Rough figures, taken from calculations and perturbed at random.

Estimated energy of the highest-lying transition state in which the impurity atom moves for Ga-vacancy-assisted migration of Ga-site Sc in gallium phosphide (triply negative) (approximate hybrid DFT (HSE06)): 0.33 eV.
For the n-type barrier height of a Pbcn W2C(101)/P-3m1 CaZn2As2(0001) stack (remark: this method failed a lab check: a barrier's change between two metals on one substrate), approximate r²SCAN+rVV10 with HSE06 band edges yields 0.82 eV.
The value we adopt for the approximate r²SCAN+rVV10 with HSE06 band edges valence band offset ΔEv (positive if lower in SrBi2Ta2O9) of Im-3 IrP3(100) on Cmc21 SrBi2Ta2O9(100) is 3.3 eV.
For a substitutional B impurity (Ge or Si site) at the Si0.5Ge0.5-on-Si(001) interface (1.69×10¹⁴ per cm²) (remark: the alloy is an ordered stand-in), the segregation energy from bulk Si at the approximate DFT (r2SCAN) level of theory is about -0.18 eV.
